Estimates, from a fitted model

For each compound: ML-estimated formation enthalpy [eV per atom]; ML-estimated polycrystalline bulk modulus [GPa]; ML-estimated thermal conductivity k [W/(m K)]
Rb4PrCo2Cl11: -2.0, 22.2, 0.74
CoPdCl6: -0.73, 26.4, 1.80
Ru2Se3: -0.43, 126, 5.4
SrTe3SO10: -1.6, 40.8, 1.10
LiFeF4: -2.8, 61, 3.87
GeAl3: -0.06, 74, 67
YMnH4: -0.45, 83, 4.47
AuMnNO: -0.58, 108, 5.2
Cu(AsO3)2: -1.3, 122, 9.4
SrFe2Re3P9: -0.55, 166, 4.96
Ba3La2WO9: -3.2, 111, 1.42
YPtAl3: -0.9, 108, 20.6
Zr4C3: -1.0, 180, 28.0
Sc2Cu2Ag2Cl2O13: -1.2, 57, 1.43
La0.3Bi1.7S3: -0.62, 48.0, 0.64
Rb2NaLuCl6: -2.4, 21.9, 0.99